rhombohedral Sr7Zn2Sb2Te6(0001) surface [R-3m, No. 166] by ML-r2SCAN+rVV10 => surface energy per unit area 0.42 J/m²
orthorhombic CrSe (chromium monoselenide) [Cccm, No. 66], at 300 K by ML-r2SCAN+U => κ_lat without phonon-isotope scattering 5.9 W/mK
Mg3Cu on amorphous SiO2 by ML-r²SCAN (remark: a learned potential made the glass; this method failed a lab check) => effective work function 3.38 eV
triclinic C13H12N2O [P-1, No. 2] by ML-r2SCAN+rVV10 => me* 5.7 m0
melt-quenched amorphous (SiO2)0.718(Ta2O5)0.282 by ML-HSE06 (remark: a learned potential made the glass) => estimated band gap Eg including band-tail states 5.14 eV
GaAs0.1875P0.8125/AlAs on InAs0.8125P0.1875(001) by ML-HSE06 + SOC (remark: this method failed a lab check) => valence-band offset (first layer minus the second layer) 0.41 eV
monoclinic Li2CeSe3 [C2/m, No. 12] by ML-HSE06+D3 => E_form -1.60 eV per atom
tetragonal Cr13InSn2W3 [I4/m, No. 87] by ML-r²SCAN => bulk elastic modulus 117 GPa
cubic Mn (manganese metal) [P4_132, No. 213], isolated Ti solute atom by ML-r²SCAN => E_sol relative to the pure solute element -0.20 eV
monolayer InSe on NbN(100) by ML-r2SCAN+rVV10 with HSE06 band edges (remark: this method failed a lab check) => Schottky barrier Φn 0.27 eV
Ti13Ge2 [Fm-3m], (110) surface by ML-r2SCAN+rVV10 => surface energy per unit area 2.14 J/m²
cubic LiScPdSb [F-43m, No. 216] by ML-r2SCAN+rVV10 => bulk elastic modulus 94 GPa
monoclinic TiC5H5Cl3 [P2_1/m, No. 11] by ML-HSE06 => estimated band-gap energy 3.51 eV
Au(001) on ScPO4(100) (zircon structure) by ML-r2SCAN+rVV10 with HSE06 band edges => Schottky barrier Φn 2.48 eV
orthorhombic Bi3TiF13 [Cmcm, No. 63], at 300 K by ML-r²SCAN => κ_lat without phonon-isotope scattering 0.87 W/mK
Ba2ZnSi2OS6 [P-421m] by an ML model of an optimally tuned hybrid with spin-orbit coupling => estimated band-gap energy 4.95 eV